Approximate values from a learned model for known or invented materials (not first-principles results):

Calculations on GeCOF6 (space group P1) with ML-r²SCAN yield a hole effective mass m_h* of 24.4 m0.
Calculations on Cu17Ca7O24 (space group Pmm2) with ML-r²SCAN yield a hole effective mass m_h* of 1.28 m0.
With ML-r2SCAN+rVV10, we obtain for Y2H2BrCl3 (space group P3m1) a hole effective mass m_h* of 2.07 m0.
With ML-r2SCAN+rVV10, we obtain for NaMgScI6 (space group P-31c) a hole effective mass m_h* of 1.32 m0.
Calculations on K2SrPt2O6 (space group C2/m) with ML-r²SCAN yield a hole effective mass m_h* of 3.18 m0.
With ML-r²SCAN, we obtain for BaCaGe2O6 (space group Amm2) a hole effective mass m_h* of 2.34 m0.
With ML-r²SCAN, we obtain for GaBF4 (space group P213) a hole effective mass m_h* of 8.1 m0.
With ML-r2SCAN+rVV10, we obtain for RbAgZrO3 (space group Cmcm) a hole effective mass m_h* of 1.89 m0.
With ML-r²SCAN, we obtain for calcium metaplumbate (space group I-4m2) a hole effective mass m_h* of 2.34 m0.
Calculations on In3Fe6TeI5Br18 (space group P-6m2) with ML-r2SCAN+U+rVV10 yield a hole effective mass m_h* of 6.4 m0.
With ML-r2SCAN+rVV10, we obtain for K3BeP2S7 (space group P21/c) a hole effective mass m_h* of 3.4 m0.
Calculations on TlMn2In2Cl7 (space group C2/m) with ML-r2SCAN+rVV10 yield a hole effective mass m_h* of 3.09 m0.
With ML-r2SCAN+U, we obtain for Sr3LaTc2O8 (space group Amm2) a hole effective mass m_h* of 1.98 m0.
Calculations on Al2TlIn5As6P2 (space group C2/c) with ML-r2SCAN+rVV10 yield a hole effective mass m_h* of 0.50 m0.
With ML-r²SCAN, we obtain for Ag2BiScS4 (space group P2/m) a hole effective mass m_h* of 0.34 m0.
Calculations on MgNi2O4 (space group P-1) with ML-r2SCAN+U yield a hole effective mass m_h* of 2.28 m0.